Machine-learning estimates, not calculations

Calculations on the nearest-neighbour configuration of substitutional In on the Zr site and the Ga-on-Zr substitution in monoclinic ZrO2 with ML-predicted HSE06 yield a stabilization energy of the pair in Ga_Zr(+1) + In_Zr(0) → Ga_Zr–In_Zr(+1) of 1.3 eV.
Calculations on a complex of one W atom in place of a host Ga atom and substitutional Ti on the Ga site at nearest-neighbour separation in beta-Ga2O3 (C2/m) with ML-HSE06 yield a binding energy (positive if they attract) (Ti_Ga(0) + W_Ga(0) → Ti_Ga–W_Ga(0)) of 0.02 eV.
Calculations on a complex of an In atom occupying a Ge site and P substituting for Ge in SiGe, ordered as zinc blende (the real alloy is random) with ML-HSE06 yield a binding energy with the Fermi level at the valence band's top of 0.4 eV.
With estimated HSE06, we obtain for Lu in place of one Zn atom paired with an O atom occupying a Te site in zinc-blende ZnTe a fixed-charge binding energy (q = -1) of 0.77 eV.
With ML-predicted HSE06, we obtain for Sn on the Ge sublattice immediately neighbouring one Cr atom in an interstitial position in germanium a reaction energy gain for Sn_Ge(0) + Cr_i(+1) → Sn_Ge–Cr_i(+1) of 0.08 eV.
Calculations on a nearest-neighbor pair of interstitial Li and a Be atom at an interstitial site in alpha-quartz SiO2 with ML-predicted HSE06 yield a fixed-charge binding energy (q = -1) of 0.57 eV.
Calculations on Sc substituting for Hf paired with Te on the O site in monoclinic HfO2 with surrogate HSE06 yield a complex binding energy, Sc_Hf(-1) + Te_O(-2) → Sc_Hf–Te_O(-3) of 0.23 eV.
Calculations on the F_O-Fe_Mg pair in B1 MgO with ML-estimated HSE06 yield a binding energy (positive if they attract) (Fermi level at mid-gap) of -0.01 eV.
With estimated HSE06, we obtain for a complex of Y substituting for Si and a H interstitial in hafnon, HfSiO4 a E_B (neutral) of 5.95 eV.
With estimated HSE06, we obtain for Cd on Ga's site next to Lu on Ga's site in wurtzite GaN (P63mc) an energy released by the reaction Cd_Ga(+1) + Lu_Ga(0) → Cd_Ga–Lu_Ga(+1) of 0.06 eV.
Calculations on the nearest-neighbour pair of a single Na atom replacing La and the La monovacancy in hexagonal La2O3 with surrogate HSE06 yield a stabilization energy of the pair in Na_La(-2) + v_La(-3) → Na_La–v_La(-5) of -0.64 eV.
Calculations on Si on the Al sublattice adjacent to one Lu atom in place of a host Al atom in α-Al2O3 with ML-estimated HSE06 yield a fixed-charge binding energy (q = -3) of 1.19 eV.
With estimated HSE06, we obtain for substitutional Ti on the C site as a nearest neighbour of the N_C substitutional defect in 4H-SiC (P63mc) a pair binding energy (N_C(+1) + Ti_C(+1) → N_C–Ti_C(+2)) of -0.04 eV.
With ML-estimated HSE06, we obtain for the Zn_Hf-Cu_i complex in HfZrO4 (Pc) (an ordered alloy) a neutral complex dissociation energy of 6.75 eV.
Calculations on the W vacancy immediately neighbouring a single Sn atom replacing W in 2H-WS2 with estimated HSE06 yield a binding energy for Sn_W(0) + v_W(-1) → Sn_W–v_W(-1) of 0.96 eV.
Calculations on the Co_i defect with the H_i defect as its nearest neighbour in diamond cubic Si with surrogate HSE06 yield an association energy for Co_i(+1) + H_i(-1) → Co_i–H_i(0) of 1.27 eV.
With ML-HSE06, we obtain for the Be_Zn-Re_Ga pair in crystalline InGaZnO4, with Ga and Zn ordered in rows a binding energy (positive if they attract) (Fermi level at the valence band's top) of -0.09 eV.
With estimated HSE06, we obtain for the Hf_Si-Li_i pair in β-Si3N4 a binding energy (positive if they attract) (Hf_Si(-2) + Li_i(-1) → Hf_Si–Li_i(-3)) of 0.29 eV.
Calculations on an empty Ca lattice site and the Co_i defect on neighbouring sites in cubic CaF2 with ML-predicted HSE06 yield a binding energy (positive if they attract) (v_Ca(-2) + Co_i(-1) → v_Ca–Co_i(-3)) of -0.25 eV.
With ML-HSE06, we obtain for a vacancy left by a missing Mo atom immediately neighbouring Al substituting for Mo in 2H-MoS2 (P63/mmc) a binding energy (positive if they attract) (Fermi level at mid-gap) of 0.7 eV.
Calculations on a single Li atom replacing In paired with an interstitial Li atom at nearest-neighbour distance in cubic In2O3 with estimated HSE06 yield a complex binding energy, Li_In(0) + Li_i(+1) → Li_In–Li_i(+1) of 0.72 eV.
Calculations on the 1NN complex of the In_Ga substitutional defect with an extra Be atom between lattice sites in zinc-blende GaAs with surrogate HSE06 yield a binding energy (positive if they attract) (In_Ga(0) + Be_i(0) → In_Ga–Be_i(0)) of 0.1 eV.
Calculations on Hf substituting for Zn paired with an extra, interstitial Zn atom in wurtzite ZnO with ML-estimated HSE06 yield a binding energy for all-neutral constituents of -0.7 eV.
Calculations on the 1NN complex of an extra C atom between lattice sites with substitutional Na on the Cd site in zinc-blende CdTe with ML-HSE06 yield a binding energy (positive if they attract) (Na_Cd(-1) + C_i(+2) → Na_Cd–C_i(+1)) of 1.02 eV.